Machine-learning estimates, not calculations

According to ML-predicted HSE06, germanium in place of one silicon atom next to a P_Si substitution in 3C-SiC (F-43m) has a binding energy (positive if they attract) (Fermi level at the valence band's top) of -0.01 eV.
At the surrogate HSE06 level, Se on O's site next to interstitial N in α-quartz SiO2 shows a pair binding energy at total charge +1 of 1.25 eV.
At the surrogate HSE06 level, a nearest-neighbor pair of a Li_La substitution and Ge in place of one La atom in rhombohedral LaAlO3 shows a Fermi-level-dependent binding energy at mid-gap of 0.59 eV.
At the ML-HSE06 level, Al on Mg's site next to La on Mg's site in rock-salt MgO shows a Fermi-level-dependent binding energy at the conduction band's bottom of 0.16 eV.
According to ML-predicted HSE06, the W-on-Ga substitution directly beside W substituting for Ga in zinc-blende GaP has a binding energy (positive if they attract) (Fermi level at the valence band's top) of -1.13 eV.
At the ML-HSE06 level, a complex of Hf replacing an Al atom and W on the Al site in alpha-Al2O3 shows a fixed-charge binding energy for Hf_Al(+1) + W_Al(+3) → Hf_Al–W_Al(+4) of -1.25 eV.
According to ML-estimated HSE06, interstitial Mn and Nb occupying one Ga site side by side in cubic GaSb has a charge-conserving binding energy for Nb_Ga(0) + Mn_i(+1) → Nb_Ga–Mn_i(+1) of 0.33 eV.
At the estimated HSE06 level, the first-neighbour pair formed by Re on the Cu sublattice and a single C atom replacing O in Cu2O (Pn-3m) shows a stabilization energy of the pair in C_O(-1) + Re_Cu(+1) → C_O–Re_Cu(0) of 2.17 eV.
According to ML-estimated HSE06, Hf replacing an O atom paired with a Co interstitial in Hf0.5Zr0.5O2 in hafnia's polar orthorhombic form, with Hf and Zr in alternate (001) planes has a pair binding energy at total charge +7 of -0.3 eV.
At the ML-HSE06 level, B at a site normally held by Ga and the O interstitial side by side in β-Ga2O3 shows a binding energy (positive if they attract) (B_Ga(0) + O_i(-2) → B_Ga–O_i(-2)) of 0.63 eV.
According to estimated HSE06, Si on Zr's site next to W on Zr's site in baddeleyite (ZrO2) has a binding energy for Si_Zr(0) + W_Zr(+2) → Si_Zr–W_Zr(+2) of 0.68 eV.
At the ML-predicted HSE06 level, a complex of a Sb atom occupying a Si site and a H interstitial in zinc-blende SiGe (F-43m) (an ordered alloy) shows a binding energy at E_F = mid-gap of 0.55 eV.
At the ML-estimated HSE06 level, a nearest-neighbor pair of a Cr_i interstitial and substitutional indium on the germanium sublattice in tetragonal GeO2 shows a complex binding energy for total charge -1 of 0.31 eV.
According to surrogate HSE06, a complex of germanium substituting for strontium and substitutional hafnium on the titanium sublattice in tetragonal SrTiO3 has an energy lowering upon pairing, Ge_Sr(0) + Hf_Ti(0) → Ge_Sr–Hf_Ti(0) of 0.03 eV.
According to surrogate HSE06, a nearest-neighbor pair of Sr substituting for La and a P atom occupying an O site in hexagonal La2O3 has an equilibrium binding energy at the conduction band's bottom of -0.05 eV.
According to ML-predicted HSE06, the 1NN complex of one O atom in place of a host Si atom with substitutional Ge on the Si site in diamond cubic Si (Fd-3m) has a binding energy in the neutral charge state of 0.45 eV.
At the ML-HSE06 level, Ta substituting for Hf next to one Se atom in place of a host O atom in o-HfO2 (Pca21) shows an energy released by the reaction Se_O(0) + Ta_Hf(-3) → Se_O–Ta_Hf(-3) of 1.06 eV.
At the ML-estimated HSE06 level, the nearest-neighbour configuration of F occupying one O site and a single Li interstitial in rutile TiO2 shows a binding energy of the +1 complex of -0.08 eV.
At the surrogate HSE06 level, a nearest-neighbor pair of interstitial Fe and P replacing a Ga atom in wurtzite GaN shows a fixed-charge binding energy (q = +1) of 0.82 eV.
According to ML-predicted HSE06, a complex of a Ti_In substitution and interstitial F in crystalline InGaZnO4, with Ga and Zn ordered in rows has a complex binding energy for total charge +1 of 0.24 eV.
According to estimated HSE06, a complex of a single Ag atom replacing In and a single Ge atom replacing In at nearest-neighbour separation in bixbyite In2O3 has a binding energy (positive if they attract) (Fermi level at the conduction band's bottom) of 0.91 eV.
At the estimated HSE06 level, a single Zr atom replacing Mo and the K_i defect on neighbouring sites in 2H-MoS2 shows a binding energy with the Fermi level at the conduction band's bottom of 0.8 eV.
According to ML-predicted HSE06, a complex of the F_i defect and substitutional Mg on the Ge site at nearest-neighbour separation in germanium has a binding energy of the complex formed via Mg_Ge(-2) + F_i(+1) → Mg_Ge–F_i(-1) of 1.31 eV.
At the estimated HSE06 level, a single Zr atom replacing Al with the As-on-N substitution as its nearest neighbour in wurtzite AlN shows a binding energy at E_F = the valence band's top of -0.91 eV.